Machine-learning estimates, not calculations

compound, symmetry, case, method, remark, result
cubic Y2O3, Ia-3, C on Y's site next to Ge on Y's site, ML-predicted HSE06, shallow levels aren't counted, charge-state transition level (+2/+3) referenced to the VBM 0.53 eV
β-gallium sesquioxide, -, complex of P substituting for Ga and Sb substituting for Ga, ML-estimated HSE06, -, "E_bind (P_Ga^{+2} + Sb_Ga^{0} -> (P_Ga–Sb_Ga)^{+2}, positive = bound) 0.43 eV"